Estimates, from a fitted model

ML-estimated elastic constant C44 [GPa]:
CdClH is 9
Cs$_{2}$CeAgCl$_{6}$ is 7.5
Eu10Zr4Al7V7 is 31
Mo$_{3}$Sr$_{3.2}$Te$_{3.8}$ is 30
Cu0.9977Te0.0023 [Fm-3m] is 77
MnNbPd is 80
LaNi$_{2}$Ge$_{2}$C is 64
V$_{5}$SiGe$_{2}$ is 100
Ga$_{0.8}$Co$_{5.9408}$Si$_{0.3792}$W$_{0.88}$ is 120
BeLa$_{2}$O$_{4}$ is 68
LaF$_{2}$ is 27
Fe$_{0.82}$Rh$_{0.18}$ is 110
BRe3N3Cl15 is 5.4
Hf$_{0.9}$Y$_{0.1}$O$_{1.909}$ is 74
Ca$_{2}$Zn$_{3}$(BrO$_{2}$)$_{2}$ [I4/mmm, #139] is 19
Ca$_{2}$FeCl$_{6}$ is 10